Machine-learned estimates follow: all values approximate what the named method would give, and none is a calculation or measurement. Some random noise has been added.

The surrogate DFT-r2SCAN data give the interface segregation energy (lowest-energy interface site minus semiconductor bulk site) for the ScNi2Ga/Ge(001) heterointerface hosting an interstitial B atom (remark: an idealized interface) as -2.8 eV.
This section concerns one F atom in an interstitial position at the interface of Si(001) with an overlayer of PdGe (remark: an idealized interface), whose segregation energy (energy change on moving the dopant from inside the semiconductor to its most stable interface site) in surrogate DFT-r2SCAN is -0.77 eV.
Density functional theory with surrogate DFT-r2SCAN puts the dopant segregation energy for the Sn-on-Ge substitution where Hf5Ge3 meets Ge(111) (remark: an idealized interface) at -0.5 eV.
In the surrogate DFT-r2SCAN description of Te occupying one Si site located at the Si(001)/Cu (fcc) boundary (remark: an idealized interface), the interface segregation energy is -1.7 eV.
Result for a single Au interstitial at the interface between La2O3 and Si(001) (remark: an idealized interface; a learned potential made the glass), surrogate DFT-r2SCAN level, segregation energy (dopant energy at the best interface site minus that inside the semiconductor): -0.7 eV.
